Values estimated by a neural network (not calculations)

Calculations on Fm-3m ScAs(100) on top of Pna2_1 BiInO3(010) with ML-r2SCAN+rVV10 with HSE06 band edges (remark: this method failed a lab check) yield an electron barrier of 1.37 eV.